A fitted model's guesses for materials that may not exist (not first-principles results)

formula; space group; case; method; workfunction [eV]
FeIn8; I4/mmm; (103) surface; ML-r2SCAN meta-GGA; 4.01
Hf2Ti4AsAuC4; P1; (001) surface; ML-r2SCAN meta-GGA; 4.63
Pd3WC4(01-18) surface; R-3m; -; ML-DFT (PBEsol); 4.95
Mo5Ge6(105) surface; I4/mmm; -; ML-r2SCAN meta-GGA; 4.50
Nb5GaSi3(11-20) surface; P63/mcm; -; ML-DFT (PBEsol); 4.40
CaRu2PN; Cmcm; (041) surface; ML-r2SCAN meta-GGA; 3.61
HfRhIrAl(111) surface; F-43m; -; ML-r2SCAN meta-GGA; 4.45
HfTi2C(010) surface; Cmmm; -; ML-r2SCAN meta-GGA; 3.53
YGeTe(102) surface; Pnma; -; ML-r2SCAN+rVV10; 4.37
Pt2HfIn(111) surface; Fm-3m; -; ML-r2SCAN meta-GGA; 4.67
calcium tetraboride (CaB4); P4/mbm; (110) slab; ML-r2SCAN meta-GGA; 3.30
Zr3GeC2(10-16) surface; P63/mmc; -; ML-r2SCAN+rVV10; 3.55